Surrogate-model predictions for real and hypothetical materials

| formula | method | remark | electron barrier height [eV] |
|---|---|---|---|
| ErBi on a Si (111) substrate, with Ag segregated at the interface | ML-r²SCAN with HSE06 band edges | this method failed a lab check; 4f levels left out | 0.42 |
| Hf$_3$Rh$_5$ on a Ge (110) substrate | ML-r²SCAN with HSE06 band edges | this method failed a lab check | 0.55 |
| TaNi$_3$ on a GaN (0001) substrate | ML-r²SCAN with HSE06 band edges | this method failed a lab check | 0.88 |
| PdH on an AlGaN$_2$ (000-1) substrate | ML-r²SCAN with HSE06 band edges | this method failed a lab check | 1.72 |
| NbC on ZnTe(001) | ML-r²SCAN with HSE06 band edges | this method failed a lab check | 1.13 |
| Ca$_5$Si$_3$ on an α-Ga$_2$O$_3$ (0001) substrate | ML-r²SCAN with HSE06 band edges | this method failed a lab check | 0.08 |
| Lu$_5$Si$_3$ on a Si (111) substrate, with Sc segregated at the interface | ML-r²SCAN with HSE06 band edges | this method failed a lab check | 0.22 |
| VCoSi on a Si (100) substrate, with Mg segregated at the interface | ML-r²SCAN with HSE06 band edges | this method failed a lab check | 0.50 |
| La$_3$Sn$_7$ on a Ga$_2$AsP (001) substrate | ML-r²SCAN with HSE06 band edges | this method failed a lab check | 0.92 |
| PtTe$_2$ on a ZnO (10-10) substrate | ML-r²SCAN with HSE06 band edges | this method failed a lab check | 0.50 |
| ZrAl3 on SiGe(001) | ML-r²SCAN with HSE06 band edges | this method failed a lab check | 0.48 |
| PdBi$_2$ on an AlN (10-10) substrate | ML-r²SCAN with HSE06 band edges | this method failed a lab check | 2.95 |
| HfRh on BAs(001) | ML-r²SCAN with HSE06 band edges | this method failed a lab check | 1.21 |
| Nb$_3$Ge on a ZnO (0001) substrate | ML-r²SCAN with HSE06 band edges | this method failed a lab check | -0.58 |
| Ti3SiC2 on diamond(111) | ML-r²SCAN with HSE06 band edges | this method failed a lab check | 4.44 |
| Ti$_2$Pd on an InAs (110) substrate | ML-r²SCAN with HSE06 band edges | this method failed a lab check | -0.51 |
| HfSi$_2$ on a diamond (111) substrate | ML-r²SCAN with HSE06 band edges | this method failed a lab check | 3.98 |
| V3Si on O-terminated diamond(111) | ML-r²SCAN with HSE06 band edges | this method failed a lab check | 3.29 |
| V$_3$Si on a 6H-SiC (000-1) substrate | ML-r²SCAN with HSE06 band edges | this method failed a lab check | 1.05 |
| ErZn12 on 3C-SiC(001) | ML-r²SCAN with HSE06 band edges | this method failed a lab check; 4f levels left out | 0.48 |
| CuGa$_2$ on an AlGaSb$_2$ (110) substrate | ML-r²SCAN with HSE06 band edges | this method failed a lab check | 0.53 |
| NbPd$_3$ on a 3C-SiC (110) substrate | ML-r²SCAN with HSE06 band edges | this method failed a lab check | 0.65 |
| YRh on a Si (100) substrate, with Pt segregated at the interface | ML-r²SCAN with HSE06 band edges | this method failed a lab check | 0.35 |
| YRh$_5$ on a Si (111) substrate | ML-r²SCAN with HSE06 band edges | this method failed a lab check | 0.55 |